ordered Sn₀.₂₅Ge₀.₂₅Si₀.₅ [I4̄2d]
functional: ML-r2SCAN
predicted min. direct gap (incl. SOC): 0.78 eV